Machine-learning estimates for possibly hypothetical materials

As3TeZn3 (Pm-3n) | ML-DFT-r2SCAN | interband ε2 (1 eV): 14.0
Nb14O25Sn6 (Pbam) | ML-r²SCAN+rVV10 | colour CIELAB (L*): 66.7